Estimated by a model fitted to DFT

formula	space group	system	functional	result
bixbyite Sc2O3	-	pair made of a carbon-on-oxygen substitution and a tantalum-on-scandium substitution (CO–TaSc)	estimated HSE06	pairing energy for C_O^2- + Ta_Sc^1+ -> (C_O–Ta_Sc)^1- (isolated defects minus complex) 1.68 eV
HfZrO4	Pc	pair made of a beryllium-on-hafnium substitution and a native oxygen interstitial (Be_Hf–O_i), alloy in an ordered configuration	ML-predicted HSE06	pairing energy for Be_Hf^1+ + O_i^0 -> (Be_Hf–O_i)^1+ (isolated defects minus complex) 2.05 eV
zincite (ZnO)	-	pair made of a sulfur-on-oxygen substitution and interstitial carbon (S_O–C_i)	estimated HSE06	pairing energy for neutral defects (isolated defects minus complex) 0.01 eV
4H-SiC	P6_3mc	pair made of a bismuth-on-carbon substitution and interstitial nitrogen (Bi_C–N_i)	ML-predicted HSE06	pairing energy for Bi_C^1+ + N_i^1- -> (Bi_C–N_i)^0 (isolated defects minus complex) 0.88 eV
wurtzite GaN	-	pair made of a carbon-on-gallium substitution and a silicon-on-nitrogen substitution (CGa–SiN)	ML-predicted HSE06	pairing energy for C_Ga^2+ + Si_N^1+ -> (C_Ga–Si_N)^3+ (isolated defects minus complex) 2.4 eV
hexagonal La2O3	P-3m1	P on La's site next to Sr on La's site	ML-HSE06	pairing energy for neutral defects (isolated defects minus complex) 2.95 eV
h-BN	P6_3/mmc	pair made of a beryllium-on-boron substitution and a tungsten-on-boron substitution (BeB–WB)	ML-estimated HSE06	pairing energy for Be_B^1- + W_B^2+ -> (Be_B–W_B)^1+ (isolated defects minus complex) 2.06 eV
rutile (TiO2)	-	pair made of a nickel-on-titanium substitution and interstitial carbon (Ni_Ti–C_i)	ML-predicted HSE06	pairing energy for Ni_Ti^2- + C_i^2+ -> (Ni_Ti–C_i)^0 (isolated defects minus complex) 0.95 eV